Machine-learning estimates, not calculations

{"formula": "TaNi2 (001)/OsAl2 (001) junction", "xc": "estimated r²SCAN+rVV10", "remark": "this method failed a lab check: work of separation", "work of separation [J/m²]": 4.88}
{"formula": "cubic HfO2 (111)/BaCl2 (001) junction", "xc": "estimated r²SCAN+rVV10", "work of separation [J/m²]": 0.47}